Surrogate-model predictions

rhombohedral LaAlO3 (space group R-3c), Ca on Al's site next to Li on Al's site
functional: ML-HSE
binding energy (positive if they attract) (Ca_Al(0) + Li_Al(+1) → Ca_Al–Li_Al(+1)): 0.93 eV

θ-aluminum(III) oxide (space group #12), defect pair of In substituting for Al and Re substituting for Al (In_Al–Re_Al)
functional: estimated HSE
binding energy (positive if they attract) (In_Al(0) + Re_Al(+1) → In_Al–Re_Al(+1)): 0.04 eV

hafnium zirconate (space group #7), defect pair of Na substituting for Hf and a Hf self-interstitial (Na_Hf–Hf_i), an ordered alloy
functional: estimated HSE
binding energy (positive if they attract) (Na_Hf(-3) + Hf_i(+2) → Na_Hf–Hf_i(-1)): 1.84 eV

m-zirconium(IV) oxide, defect pair of C substituting for O and Mo substituting for Zr (C_O–Mo_Zr)
functional: ML-predicted HSE
binding energy (positive if they attract) (between neutral defects): 2.68 eV

zincblende zinc monoselenide (space group #216), defect pair of Lu substituting for Zn and a missing Zn atom (Lu_Zn–v_Zn)
functional: estimated HSE
remark: shallow levels aren't counted
transition level above valence band (+1/0): 0.34 eV

monoclinic HfO2 (space group P21/c), Ti on Hf's site next to interstitial Fe
functional: surrogate HSE
binding energy (positive if they attract) (Ti_Hf(0) + Fe_i(+1) → Ti_Hf–Fe_i(+1)): 0.34 eV

2H-tungsten(IV) sulfide, defect pair of Cd substituting for W and Fe at an interstitial site (Cd_W–Fe_i)
functional: surrogate HSE
remark: shallow levels aren't counted
transition level above valence band (+1/0): 0.05 eV

wurtzite AlN (space group P63mc), Mn on Al's site next to P on N's site
functional: ML-HSE
binding energy (positive if they attract) (Mn_Al(+1) + P_N(0) → Mn_Al–P_N(+1)): 1.07 eV

anatase (titanium(IV) oxide), defect pair of Mg substituting for Ti and K at an interstitial site (Mg_Ti–K_i)
functional: ML-predicted HSE
remark: shallow levels aren't counted
transition level above valence band (+2/+1): 0.7 eV

hexagonal gallium mononitride, defect pair of As substituting for N and P substituting for Ga (As_N–P_Ga)
functional: surrogate HSE
binding energy (positive if they attract) (As_N(0) + P_Ga(0) → As_N–P_Ga(0)): 1.09 eV

cubic gallium monoarsenide, defect pair of Na substituting for Ga and a missing Ga atom (Na_Ga–v_Ga)
functional: ML-HSE
remark: shallow levels aren't counted
transition level above valence band (0/-1): 0.34 eV

sinoite (disilicon dinitride oxide), defect pair of Ga substituting for Si and Ti substituting for Si (Ga_Si–Ti_Si)
functional: estimated HSE
remark: shallow levels aren't counted
transition level above valence band (+1/0): 0.07 eV

zincblende zinc telluride, migration of the As_Te–v_Te pair, charge state +1
functional: ML-estimated r²SCAN
migration barrier: 1.56 eV

CuAu-type As2GaIn, defect pair of an As self-interstitial and Fe at an interstitial site (As_i–Fe_i), an ordered alloy
functional: ML-estimated HSE
binding energy (positive if they attract) (Fermi level at the conduction band's bottom): 0.47 eV

bromellite (beryllium monoxide), defect pair of Fe substituting for Be and In substituting for Be (Fe_Be–In_Be)
functional: estimated HSE
remark: shallow levels aren't counted
transition level above valence band (+2/+1): 2.74 eV

alpha-quartz silicon(IV) oxide, defect pair of As substituting for O and Cd substituting for Si (As_O–Cd_Si)
functional: estimated HSE
binding energy (positive if they attract) (As_O(0) + Cd_Si(-2) → As_O–Cd_Si(-2)): 0.93 eV

zincblende zinc monosulfide, defect pair of Sc substituting for Zn and Sn substituting for Zn (Sc_Zn–Sn_Zn)
functional: ML-predicted HSE
binding energy (positive if they attract) (Sc_Zn(-1) + Sn_Zn(0) → Sc_Zn–Sn_Zn(-1)): 0.79 eV

zincite (zinc monoxide), defect pair of Ni at an interstitial site and a Zn self-interstitial (Ni_i–Zn_i)
functional: ML-estimated HSE
remark: shallow levels aren't counted
transition level above valence band (+3/+2): 1.1 eV

zincblende cadmium(II) telluride, migration of the N_Te–v_Te pair, charge state +1
functional: ML-estimated r²SCAN
migration barrier: 1.5 eV

Pt (space group Fm-3m), Re migration by the vacancy mechanism, fcc, on Pt's site, paired with a vacancy of Pt
functional: ML-estimated r²SCAN
migration barrier: 1.67 eV

BAs (space group F-43m), N migration by the interstitial mechanism, zinc-blende, charge -3
functional: surrogate r²SCAN
migration barrier: 1.88 eV

diamond-cubic Ge (space group Fd-3m), interstitial Cr next to interstitial Li
functional: ML-predicted HSE
remark: shallow levels aren't counted
transition level above valence band (+2/+1): 0.33 eV

CaF2 (space group Fm-3m), interstitial Cr next to interstitial Mn
functional: surrogate HSE
remark: shallow levels aren't counted
transition level above valence band (0/-1): 8.3 eV

diamond cubic Si (space group Fd-3m), Au on Si's site next to F on Si's site
functional: ML-estimated HSE
binding energy (positive if they attract) (between neutral defects): 2.39 eV